ML estimates for known or invented materials (not simulated directly)

When CuAlTe2(001) contacted by PdCu3(110) is calculated with ML-r2SCAN+rVV10 with HSE06 band edges (remark: this method failed a lab check), the n-SBH is 1.7 eV.
We ran ML-r2SCAN+rVV10 with HSE06 band edges on ScPdSb(110) contacted by PdAs2(110) (remark: this method failed a lab check) and found that its n-SBH is 0.5 eV.
We ran ML-r2SCAN+rVV10 with HSE06 band edges on NdSF(001) contacted by CrSb(0001) (remark: this method failed a lab check; 4f levels left out) and found that its n-SBH is -0.2 eV.
We ran ML-r2SCAN+rVV10 with HSE06 band edges on Fm-3m Al(111) on P21/c La2SiO5(010) (remark: this method failed a lab check) and found that its n-SBH is 1.9 eV.
When MgO(100) contacted by HoTl(100) is calculated with ML-r2SCAN+rVV10 with HSE06 band edges (remark: this method failed a lab check; 4f levels left out), the n-SBH is 1.5 eV.
We ran ML-r2SCAN+rVV10 with HSE06 band edges on SrMg2As2(10-11) contacted by Ir3Ge7(110) (remark: this method failed a lab check) and found that its n-SBH is 0.9 eV.
When Mg2PN3(100) contacted by TiAl(101) is calculated with ML-r2SCAN+rVV10 with HSE06 band edges (remark: this method failed a lab check), the n-SBH is 2.6 eV.
When ferroelectric orthorhombic HfO2(100) contacted by TiN(100) is calculated with ML-r2SCAN+rVV10 with HSE06 band edges (remark: this method failed a lab check), the n-SBH is 1.5 eV.